1. Na2Li2Zn2SiGeO8 (Pmn21): ML-r2SCAN highest electromechanical coupling constant K² (thickness mode) 5.80 %
2. MgZnSn (P63mc): ML-r2SCAN light transmittance τv of a 10 nm layer 7.38 %
3. Zr3AgAl3Si2 (P-62m): ML-r2SCAN (remark: probably metallic, and in good metals electrons carry most of the heat) lower limit of lattice thermal conductivity 1.08 W/mK
4. Ti12Ga2CN4 (P2/m): ML-r2SCAN reflectivity (550 nm) 49.7 %
5. cubic ZnS(100) on Y2MoO6(100): ML-r2SCAN+rVV10 with HSE06 band edges ΔEc (ZnS relative to Y2MoO6) 1.27 eV
6. Hf2RuB2 (Cmmm): ML-r2SCAN elastic constant C12 112 GPa
7. Cu4P3Se4 (P-1): ML-r2SCAN max. polar LO freq. 472 cm^-1
8. TiW7 (Im-3m): ML-PBEsol DOS(EF) 0.368 per eV per atom